Output of a DFT surrogate (not first-principles results):

Within ML-HSE06 + spin-orbit coupling, the Hg0.6875Zn0.25Cd0.0625Te/Hg0.5Mg0.5Se0.125Te0.875 heterojunction on a (001) CdS0.1875Te0.8125 substrate (remark: this method failed a lab check) is found to have an electron barrier from the first layer into the second of 0.47 eV.

Fe3(PO4)(OH)6·3H2O [R3m] was studied in ML-r2SCAN+U+rVV10, where its bulk modulus equals 67 GPa.

BaLaNbO5 [P3, trigonal] was studied in ML-r2SCAN, where its static dielectric constant equals 24.3.

Within ML-r2SCAN, AlGaSi2Se2 [P63mc] is found to have a shear modulus of 20.3 GPa.